Machine-learning estimates, not calculations

When bcc Na(111)/cubic LaS(100) is calculated with ML-r2SCAN+rVV10, the ideal work of separation is 0.45 J m-2.
We ran ML-r2SCAN+rVV10 on P4/mmm FePt(001) on P-43m Cu3VSe4(100) (remark: this method failed a lab check: work of separation) and found that its ideal work of separation is 2.09 J m-2.